Task: estimate the ML-r²SCAN result for TiCo3 deposited on ZnO(0001).
Answer: interface energy -0.90 J/m²

Task: estimate the ML-r²SCAN result for ErSi deposited on AlGaN2(000-1).
Answer: interface energy 0.48 J/m²

Task: estimate the ML-r²SCAN result for Y5Ge3 deposited on 4H-SiC(0001).
Answer: interface energy 1.56 J/m²

Task: estimate the ML-r²SCAN result for Ca2In on 3C-SiC(110).
Answer: interface energy 1.69 J/m²

Q: What does ML-r²SCAN give for Sc5Si3 deposited on AlGaAs2(110)?
A: The interface energy is -0.29 J/m².

Q: What does ML-r²SCAN give for La4Rh3 deposited on Cd2SeTe(110)?
A: The interface energy is -1.49 J/m².

Task: estimate the ML-r²SCAN result for PtTe2 on N-terminated diamond(110).
Answer: interface energy 4.81 J/m²

Task: estimate the ML-r²SCAN result for PdH deposited on GaP(001).
Answer: interface energy 0.08 J/m²

Task: estimate the ML-r²SCAN result for Pt3In deposited on InP(110).
Answer: interface energy 0.08 J/m²

Task: estimate the ML-r²SCAN result for Ti4P3 on 6H-SiC(000-1).
Answer: interface energy 2.03 J/m²

Task: estimate the ML-r²SCAN result for YGe deposited on BAs(001).
Answer: interface energy -0.01 J/m²

Task: estimate the ML-r²SCAN result for TiOs deposited on Si(110), with P segregation.
Answer: interface energy 0.82 J/m²

Q: What does ML-r²SCAN give for PdCoO2 deposited on Ga2AsSb(001)?
A: The interface energy is -2.06 J/m².

Task: estimate the ML-r²SCAN result for Pt3In deposited on Ge(001).
Answer: interface energy -0.21 J/m²

Task: estimate the ML-r²SCAN result for ErAu2 on InAlAs2(001).
Answer: interface energy 0.33 J/m²

Task: estimate the ML-r²SCAN result for ScRh deposited on InGaP2(110).
Answer: interface energy 0.19 J/m²

Task: estimate the ML-r²SCAN result for ScPd deposited on diamond(001).
Answer: interface energy 2.92 J/m²

Q: What does ML-r²SCAN give for PdCu deposited on c-BN(110)?
A: The interface energy is 3.71 J/m².

Q: What does ML-r²SCAN give for Y5Si3 on O-terminated diamond(110)?
A: The interface energy is -3.76 J/m².

Q: What does ML-r²SCAN give for AuIn2 on ZnS(110)?
A: The interface energy is 0.74 J/m².

Q: What does ML-r²SCAN give for MoN on AlSb(110)?
A: The interface energy is -2.91 J/m².

Q: What does ML-r²SCAN give for CaBi2 deposited on InGaAs2(001)?
A: The interface energy is -0.29 J/m².

Q: What does ML-r²SCAN give for ScAs deposited on O-terminated diamond(001)?
A: The interface energy is -3.93 J/m².

Task: estimate the ML-r²SCAN result for Hf2Si deposited on β-Ga2O3(100).
Answer: interface energy -2.87 J/m²

Q: What does ML-r²SCAN give for K on AlGaN2(10-10)?
A: The interface energy is 1.58 J/m².

Task: estimate the ML-r²SCAN result for Ir on 6H-SiC(000-1).
Answer: interface energy 0.33 J/m²

Q: What does ML-r²SCAN give for HfPt3 deposited on SiGe(110)?
A: The interface energy is 0.72 J/m².

Q: What does ML-r²SCAN give for Sc5Pb3 on CdZnTe2(001)?
A: The interface energy is -0.57 J/m².

Task: estimate the ML-r²SCAN result for YIr on Si(110).
Answer: interface energy -0.10 J/m²

Task: estimate the ML-r²SCAN result for LaSe deposited on ZnTe(110).
Answer: interface energy -0.16 J/m²

Q: What does ML-r²SCAN give for Er2Pt deposited on c-BN(110)?
A: The interface energy is 2.38 J/m².

Q: What does ML-r²SCAN give for In deposited on InAlAs2(110)?
A: The interface energy is 0.35 J/m².